Estimated by a model fitted to DFT

| crystal | case | functional | binding energy of the pair in charge state +1 [eV] |
|---|---|---|---|
| monoclinic ZrO2 | nearest-neighbor pair of Zn at a Zr site and W substituting for Zr | estimated HSE06 | 0.8 |